About these data: all values are estimated by a machine-learned model of the named method and are neither calculated nor measured. Some random noise has been added.

The relaxed work of adhesion that ML-estimated r2SCAN assigns to Ag(001) bonded to delafossite-type PdCoO2(01-12) with H at an areal density of 3.5 nm^-2 in between (remark: not checked against measurements) is 0.9 J/m².
Our ML-estimated HSE06 estimate of the pair binding strength (energy by which the neutral pair lies below its separate neutral constituents) for ZnS (F-43m) with the Mn-on-Zn substitution sitting right next to interstitial Ag is about 0.9 eV.
We consider TiN(001) (rock salt structure) covered first with 8.7e14 atoms/cm² of N and then with Au(001) (remark: not checked against measurements), for which the ML-estimated r2SCAN impurity-modified work of separation is 0.3 J/m².
Note on In on a host lattice site at the boundary between Si(001) and a film of TiPt3 (relaxed from COD 1539263) (remark: an idealized interface): bulk-to-interface transfer energy (dopant energy at the best interface site minus that in the semiconductor) with ML-estimated r2SCAN is -1.29 eV.
With ML-estimated HSE06, the binding energy (cost of moving the two defects far apart, all species neutral) for one Ti atom in an interstitial position and the S interstitial in adjacent positions in the wurtzite GaN lattice is 2.7 eV.
When Si on the Sb sublattice paired with an interstitial B atom at nearest-neighbour distance in zinc-blende GaSb is treated with ML-estimated HSE06, the pair stabilization energy (energy saved by combining two neutral defects into a neutral complex) is 1.2 eV.
